ML estimates for real and hypothetical materials

compound	symmetry	theory	estimated Eg [eV]
monoclinic GeSeS	#14	ML-DD-r2SCANH with spin-orbit coupling	3.1